Rough figures, taken from calculations and perturbed at random

According to approximate HSE06, the nearest-neighbour configuration of a single Se atom replacing Si and the F_i defect in diamond cubic Si [Fd-3m] has a binding energy at E_F = mid-gap of 1.47 eV.

According to approximate HSE06, F on O's site next to Ti on Hf's site in hafnon (HfSiO4) has a binding energy (positive if they attract) (F_O(+1) + Ti_Hf(-1) → F_O–Ti_Hf(0)) of 1.07 eV.